# ML estimates for known or invented materials

Ba3La5Mg2F25 (space group Pnma) by ML-r²SCAN+U => hole effective mass 14 m_e